Estimates, from a fitted model

For each compound: ML-estimated forbidden gap [electron-volts]; ML-estimated incompressibility [GPa]; ML-estimated mean atomic volume [Å³]
Cu₂Se₄Si₀.₂₆Sn₀.₇₄Zn: 1.19 63 22.5
Cs₂AgBi₀.₅₁Sb₀.₄₉Br₆: 2.15 23.0 36.0
KEuGeSe4: 1.39 24.3 28.8
LiSb3S5: 1.64 28.2 23.5
GeBiTe₃ [R3̄]: 0.13 34.4 32.4
BaSiP₂: 1.85 55 24.7
Li₂Zn₀.₇Cd₀.₃GeS₄ [Pc]: 3.15 47.3 20.3
Te₀.₀₆Se₀.₉₄: 1.70 15.5 27.7